Surrogate-model predictions

Crystal, Case, Theory, Result
hexagonal La2O3, Zn on the La sublattice paired with a vacancy on the La sublattice at nearest-neighbour distance, ML-HSE06, neutral-state association energy 0.89 eV
AlN, vanadium at an interstitial site neighboring Cr at an interstitial site, surrogate HSE06, binding energy (positive if they attract) (Cr_i(+2) + vanadium_i(+2) → Cr_i–vanadium_i(+4)) -1.21 eV